rhombohedral F₃O₃Rb₃Te (No. 146); ML-r2SCAN; total IR intensity 2688 km/mol